Surrogate-model predictions

* film of ScPd₃(110) on InSb(100): ML-predicted r2SCAN+rVV10 (remark: this method failed a lab check: work of separation) work of separation 2.36 J/m²
* film of Ho₂O₂Se(0001) on trigonal La₂O₃(0001): ML-predicted r2SCAN+rVV10 work of separation 2.22 J/m²
* film of Cu₆Sn₅(100) on Ba₃V₂O₈(01-12): ML-predicted r2SCAN+rVV10 (remark: this method failed a lab check: work of separation) work of separation 0.62 J/m²
* film of K₂Te(110) on ScN(100): ML-predicted r2SCAN+rVV10 work of separation 0.35 J/m²
* film of VTc(100) on PbTe(110): ML-predicted r2SCAN+rVV10 (remark: this method failed a lab check: work of separation) work of separation 2.22 J/m²
* film of TmIn₃(100) on Na(100): ML-predicted r2SCAN+rVV10 work of separation 1.08 J/m²
* film of PdCoO₂(01-15) on NiAl(110): ML-predicted r2SCAN+rVV10 work of separation 2.9 J/m²
* I4/mmm In(110) on I4/mmm MoSi2(110): ML-predicted r2SCAN+rVV10 work of separation 1.63 J/m²
* film of Os(0001) on ZnSnF₆(01-12): ML-predicted r2SCAN+rVV10 (remark: this method failed a lab check: work of separation) work of separation 0.71 J/m²
* film of BaSe₃(101) on SrMg₂As₂(0001): ML-predicted r2SCAN+rVV10 work of separation 0.63 J/m²
* film of WN(0001) on Y₄C₅(010): ML-predicted r2SCAN+rVV10 work of separation 4.09 J/m²
* Pm-3m VIr3(111) on Pm-3m ScRh3(111): ML-predicted r2SCAN+rVV10 work of separation 5.57 J/m²
* Pmmn RuB2(100) on Pm-3m YMg(111): ML-predicted r2SCAN+rVV10 work of separation 3.35 J/m²
* film of β-W(100) on BeSe(100): ML-predicted r2SCAN+rVV10 (remark: this method failed a lab check: work of separation) work of separation 2.55 J/m²
* Im-3m Ta(110) on I41/amd HfSiO4(101): ML-predicted r2SCAN+rVV10 (remark: this method failed a lab check: work of separation) work of separation 2.04 J/m²
* film of KBr(110) on BeO(11-20): ML-predicted r2SCAN+rVV10 work of separation 0.35 J/m²
* film of CuMnAs(001) on PbTi₃O₇(001): ML-predicted r2SCAN+rVV10 (remark: this method failed a lab check: work of separation) work of separation 1.23 J/m²
* film of Mo(110) on PdAs₂(110): ML-predicted r2SCAN+rVV10 work of separation 3.44 J/m²
* film of VB(111) on KNO₃(11-20): ML-predicted r2SCAN+rVV10 (remark: this method failed a lab check: work of separation) work of separation 1.23 J/m²
* film of Cu₂GeTe₃(101) on TaTe₂(20-1): ML-predicted r2SCAN+rVV10 work of separation 0.47 J/m²
* film of NiGe(101) on BaAgP(0001): ML-predicted r2SCAN+rVV10 (remark: this method failed a lab check: work of separation) work of separation 1.02 J/m²
* Pnnm CaBr2(010) on Fm-3m K2O(110): ML-predicted r2SCAN+rVV10 work of separation 0.89 J/m²
* film of CaNb₂O₄(100) on SnO(001): ML-predicted r2SCAN+rVV10 work of separation 0.8 J/m²
* film of Cu₃Al(001) on AlPO₄(0001): ML-predicted r2SCAN+rVV10 (remark: this method failed a lab check: work of separation) work of separation 1.53 J/m²